# Values estimated by a neural network for possibly hypothetical materials (not first-principles results)

[ML-r²SCAN+rVV10] RbScCl4 (#60), (130) facet: surface energy = 0.2 J m-2
[ML-r2SCAN meta-GGA] Cu4Ni (#87), (110) facet: surface energy = 2.0 J m-2
[ML-r²SCAN+rVV10 with HSE06 band edges] InN (11-20) (P63mc)/Cu2GeSe3 (010) (Cc) interface, coincidence cell 2: valence band offset of InN with respect to Cu2GeSe3 = -0.9 eV
[ML-r2SCAN meta-GGA] TbCuGa2 (#63): plasma frequency = 4.5 eV
[ML-r²SCAN+rVV10 with HSE06 band edges] KPrTe2 (10-14) (R-3m)/MgWO4 (010) (P2/c) interface (remark: 4f levels left out): valence band offset of KPrTe2 with respect to MgWO4 = 3.5 eV
[ML-r2SCAN meta-GGA] Al0.61Ti0.28B0.11O1.64 glass (remark: a learned potential made the glass): static dielectric constant = 12
[ML-r2SCAN meta-GGA] ZnSc2Ge2 (#164), (10-11) facet: WF = 3.9 eV
[ML-r2SCAN meta-GGA] LaMgAl4 (#191): plasma frequency = 4.6 eV